Estimates from a network trained on simulations for known or invented materials:

crystal & method & remark & mean bond length [Å] \\
\hline
a-Hf$_{0.59}$W$_{0.19}$Al$_{0.13}$Zr$_{0.09}$O$_{2.12}$ & ML-r2SCAN+rVV10 & a learned potential made the glass & 2.033 \\
a-Ta$_{0.47}$Si$_{0.53}$ & ML-DFT (r2SCAN) & a learned potential made the glass & 2.789 \\